Rough figures, taken from calculations and perturbed at random

With approximate HSE06, we obtain for Ta occupying one Hf site as a nearest neighbour of N occupying one O site in HfO2 [Pca21] a transition level above valence band (0/-1) of 5.42 eV.